These calculated values have been blurred a little, so none is exact.

For reference, the approximate HSE association energy (energy released on pairing) for B_Ga× + C_As′ → (B_Ga–C_As)′ for the C_As-B_Ga associate in gallium arsenide is about -0.36 eV.
For a solid solution of tin in copper at a temperature of 650 K, the GB segregation free energy expected from approximate r²SCAN is -0.45 eV.
When migration of the N_O–V_O pair in bixbyite scandium oxide (1+ charge state) is treated with approximate HSE, the energy of the highest saddle point for an impurity jump is 0.81 eV.
For reference, the approximate r²SCAN trap level Et − Ev (+4/+3) for the Cl_O-C_O associate in alpha-alumina (R-3c) (remark: C_O–Cl_O(+4) may not be converged; the host may rearrange around C_O–Cl_O(+3); the host may rearrange around C_O–Cl_O(+4)) is 0.83 eV.
Approximate HSE predicts the association energy (energy released on pairing) for neutral defects for B on Si's site next to F on O's site in HfSiO4 (I41/amd) to be 6.58 eV.
For the valence band offset of NiTiO3 with respect to Zr3GeO8 for a rhombohedral NiTiO3 (10-11)/tetragonal Zr3GeO8 (001) junction, the approximate r2SCAN+rVV10 with HSE06 band edges value is 0.76 eV.
For the association energy (energy released on pairing) for Mg_Si′ + F_i• → (Mg_Si–F_i)× of the F_i-Mg_Si associate in 4H-silicon carbide (P63mc), approximate r²SCAN yields 2.52 eV.
The short answer is that the approximate r²SCAN interfacial segregation energy relative to bulk InP for Bi substituting for As or P at the In0.5Al0.5As/InP(001) interface (1.43·10¹⁴ at./cm²) is -0.06 eV.
Going by approximate r²SCAN, the GB segregation free energy for a solid solution of silicon in tungsten at a temperature of 900 K should be -1.39 eV.
The approximate r²SCAN energy change on moving the impurity from bulk silicon to the interface for Zn in place of Ge or Si at the interface of Ge on Si(111) (1.95×10¹⁴ per cm²) is about -0.8 eV.
With exchange and correlation described by approximate r²SCAN, the energy of the highest saddle point for an impurity jump for migration of the Al_B–V_B pair in zinc-blende boron arsenide (3- charge state) (remark: The r2SCAN search in 216 sites also met a path whose top is at only about 3.4 eV) is 1.31 eV.
Approximate r²SCAN predicts the E_f^vac for migration of the Cu_Ti–V_Ti pair in hcp titanium to be about 2.30 eV.
We report the approximate r²SCAN E_seg at the most stable site for a solid solution of manganese in silver at a temperature of 450 K as -0.1 eV.
According to approximate PBE0, the metastable trap level Et − Ev (0/-1) for interstitial Cu in monoclinic HfO2 (P21/c) equals 5.8 eV.
The valence band offset of ZrS2 with respect to MoSTe that approximate r2SCAN+rVV10 with HSE06 band edges assigns to a MoSTe/ZrS2 heterobilayer (remark: unreliable, as it has next to no gap; this method failed a lab check: barrier for holes) is -1.55 eV.
